| Formula | Space group | Method | Result |
|---|---|---|---|
| Cs3Li3AlRhO6 | P-1 | ML-DFT-r2SCAN | effective mass of holes 22 m₀ |
| monoclinic I$_5$Li$_2$Mn | Cm, monoclinic | ML-r2SCAN+U+rVV10 | effective mass of holes 1.0 m₀ |
| triclinic C$_7$H$_6$CuF$_3$N$_2$O$_2$ | P$\bar{1}$, triclinic | ML-r2SCAN+rVV10 | effective mass of holes 12 m₀ |
| monoclinic Br$_6$K$_5$Rb | C2/m, monoclinic | ML-r2SCAN+rVV10 | effective mass of holes 3 m₀ |
| monoclinic Al$_{16}$CdO$_{32}$Sn$_7$ | Pm, monoclinic | ML-DFT-r2SCAN | effective mass of holes 4 m₀ |
| rhombohedral BaS$_2$Sn | R$\bar{3}$m, rhombohedral | ML-HSE06 with spin-orbit coupling where it matters, averaged at 300 K, over all directions | average hole effective mass (HSE06) 0.5 m₀ |
| NaCsUO4 | I4mm | ML-DFT-r2SCAN | effective mass of holes 2.7 m₀ |
| rhombohedral CuS$_3$Sb | R$\bar{3}$, rhombohedral | ML-r2SCAN+rVV10 | effective mass of holes 1.2 m₀ |
| triclinic Mn$_2$O$_6$VW | P1, triclinic | ML-r2SCAN+U | effective mass of holes 5 m₀ |
| tetragonal LaN$_2$STa | P4mm, tetragonal | ML-DFT-r2SCAN | effective mass of holes 0.8 m₀ |
| monoclinic Ag$_3$S$_2$SbSe$_2$ | C2, monoclinic | ML-r2SCAN+rVV10 | effective mass of holes 0.9 m₀ |
| orthorhombic Cl$_5$FrMgRb$_2$ | Immm, orthorhombic | ML-r2SCAN+rVV10 | effective mass of holes 3.1 m₀ |
| SbAsTe3 | C2/m | ML-r2SCAN+rVV10 | effective mass of holes 0.22 m₀ |
| cubic CaPb$_{15}$Se$_{16}$ | Im$\bar{3}$m, cubic | ML-r2SCAN+rVV10 | effective mass of holes 0.17 m₀ |
| K3Ag(SeO4)2 | P-3m1 | ML-DFT-r2SCAN | effective mass of holes 6 m₀ |
| orthorhombic Cu$_2$LaS$_2$SmTe$_2$ | Pbca, orthorhombic | ML-DFT-r2SCAN | effective mass of holes 0.6 m₀ |
| Lu5CdSc5SiO18 | P1 | ML-DFT-r2SCAN | effective mass of holes 7 m₀ |
| RbGdBeF6 | P21/m | ML-DFT-r2SCAN | effective mass of holes 18 m₀ |
| trigonal GeSb$_6$Te$_{12}$Ti | P3m1, trigonal | ML-r2SCAN+rVV10 | effective mass of holes 0.4 m₀ |
| Pm3SmB8Rh4O24 | P-1 | ML-DFT-r2SCAN | effective mass of holes 6 m₀ |
| orthorhombic CaNb$_2$O$_9$Sb$_2$ | Cmc2$_1$, orthorhombic | ML-DFT-r2SCAN | effective mass of holes 4 m₀ |
| hexagonal AsRaRb | P6$_3$/mmc, hexagonal | ML-HSE06 with spin-orbit coupling where it matters, averaged at 300 K, over all directions | average hole effective mass (HSE06) 0.5 m₀ |
| tetragonal BeKP | P4, tetragonal | ML-DFT-r2SCAN | effective mass of holes 0.7 m₀ |
| triclinic Na$_2$S$_4$Si$_2$Zr | P1, triclinic | ML-DFT-r2SCAN | effective mass of holes 0.6 m₀ |
| triclinic Pd$_3$Rb$_2$Se$_4$ | P1, triclinic | ML-DFT-r2SCAN | effective mass of holes 2.1 m₀ |
| trigonal KO$_8$S$_2$Sc | P$\bar{3}$m1, trigonal | ML-DFT-r2SCAN | effective mass of holes 5 m₀ |
| Cs2ScCe3O12 | C2 | ML-DFT-r2SCAN | effective mass of holes 5 m₀ |
| triclinic Cl$_8$CsH$_2$Ru | P$\bar{1}$, triclinic | ML-r2SCAN+rVV10 | effective mass of holes 6 m₀ |
| trigonal Ge$_4$O$_9$Ra | P321, trigonal | ML-DFT-r2SCAN | effective mass of holes 6 m₀ |
| Rb3CeGe2F15 | P-6m2 | ML-DFT-r2SCAN | effective mass of holes 22 m₀ |
| triclinic C$_2$Cs$_2$O$_{12}$PdSr$_4$ | P$\bar{1}$, triclinic | ML-DFT-r2SCAN | effective mass of holes 12 m₀ |
| rhombohedral Ba$_8$O$_3$STe$_4$ | R$\bar{3}$m, rhombohedral | ML-r2SCAN+rVV10 | effective mass of holes 0.9 m₀ |